ML-r2SCAN gives YNi3O2(SeO3)2Cl (P21/c) (at 300 K) an isotopically pure lattice thermal conductivity of 1.90 W/(m K).

ML-r2SCAN predicts that Al3Sc4Sn (Pmm2) has a phonon-limited resistivity at 300 K of 46 μΩ cm.

ML-r2SCAN with HSE06's shift predicts that a-As13Sb17Ge12Te58 (remark: a learned potential made the glass; this method failed a lab check) has an estimated Tauc gap of 0.62 eV.

ML-r2SCAN gives CdGa5Sb (Cm) a phonon-limited resistivity at 300 K of 26.9 μΩ cm.

ML-PBEsol predicts that In5PdTi4 (P4/mmm) has a phonon-limited resistivity at 300 K of 32.5 μΩ cm.

an ML model of the study of adsorption in HSE06+D4 (starting from r2SCAN's structures) gives a (110) slab of AgS2Sb (P4_122) an adsorption energy of OH by HSE06+D4 of 1.02 eV.

ML-r2SCAN predicts that Cu3Ga4Mg3Sr3Zn2 (Imm2) has an estimated band gap of 0.00 eV.

ML-r2SCAN predicts that ordered Hf0.25Ti0.75O2 (P1) has a static dielectric constant of 38.0.

ML-HSE06+SOC gives the Al0.1875Ga0.8125As0.75P0.25/In0.1875Al0.0625Ga0.75As interface, pseudomorphic on GaAs(001) (remark: this method failed a lab check) a hole barrier from the first layer into the second of -0.23 eV.

ML-r2SCAN predicts that amorphous Ge51Ba39Ta10 oxide (remark: a learned potential made the glass) has a static dielectric constant of 11.5.

ML-r2SCAN gives GeMo3Nb3Sn (R3) a shear modulus of 105 GPa.

ML-r2SCAN+rVV10 predicts that LuAgTe2Se6 (2L) (remark: this method failed a lab check) has a work of separation of 0.322 J/m².

ML-r2SCAN predicts that the Va_Au[0] defect in Au3Ba3IrPt4Si10 (P4/nmm) (Au-rich regime) has a formation energy of 1.01 eV.

ML-r2SCAN predicts that Er(SO3)F (P21/m) has a mean electron effective mass of 1.67 m_e.

ML-r2SCAN+rVV10 gives a TeO2(101) [P4_12_12]/HfO2(001) [P4_2/nmc] junction (remark: this method failed a lab check) a work of separation of 0.88 J/m².

ML-r2SCAN+rVV10 gives NiAl(110) on K-ended KMgF3(001) (cubic perovskite structure) (remark: this method failed a lab check) a work of separation of 0.35 J/m².

ML-r2SCAN with HSE06 band edges predicts that the TaC/AlSb(001) interface (remark: this method failed a lab check) has an electron barrier of 0.87 eV.

ML-r2SCAN gives Ni3Sn2Sr (P6_3/mmc) a formation energy of -0.31 eV/atom.

ML-r2SCAN with HSE06 band edges predicts that the HfGe2/AlP(001) interface (remark: this method failed a lab check) has an electron barrier of 0.60 eV.

ML-HSE06+SOC predicts that the GaSb0.3125As0.6875/GaSb0.25P0.75 interface, pseudomorphic on AlAs(001) (remark: this method failed a lab check) has an electron barrier from the first layer into the second of 0.19 eV.

ML-r2SCAN gives a (012) slab of Al3GePt4 (P2_1/m) an adsorption energy of NH3 by r2SCAN of -1.22 eV.

ML-r2SCAN+rVV10 gives amorphous 44.1In2O3-36Ga2O3-19.8SiO2 (mol%) (remark: a learned potential made the glass) a density of 5.76 g/cm³.

ML-r2SCAN+rVV10 predicts that CsK2InBr4 (P2/m) has a hole mass of 4.2 m_e.

ML-r2SCAN, quasi-harmonic to first order predicts that Ca2NbSi4Sr2Ta (P4_2/mcm) has a mean linear thermal expansion at 300 K by r2SCAN of 10.6 10⁻⁶/K.

ML-r2SCAN predicts that crystalline HfNbN2 on amorphous ZrO2 (remark: a learned potential made the glass; this method failed a lab check) has an effective work function of 3.82 eV.

ML-r2SCAN gives BaCu2F9 (P-1) a bulk modulus of 45.0 GPa.

ML-r2SCAN+U gives CuO8P2SrZn (P-1) a hole mass of 10.7 m_e.

ML-r2SCAN+rVV10 predicts that amorphous Hf61Ge39 oxide (remark: a learned potential made the glass) has a formation energy of -2.93 eV/atom.

ML-r2SCAN predicts that amorphous HfO2 with a crystalline Re3Ti metal gate (remark: a learned potential made the glass) has a unrelaxed work of separation of 3.17 J/m².

ML-r2SCAN gives the dilute limit of Fe doping in Ir (Fm-3m) a heat of solution from its element of -0.38 eV.

ML-HSE06 gives a (111) slab of C9H5O5Re (P-1) (from the bulk band edges) an ionization energy of 6.68 eV.

ML-r2SCAN predicts that the MoN/InAlAs2(110) interface has an interface energy of -2.47 J/m².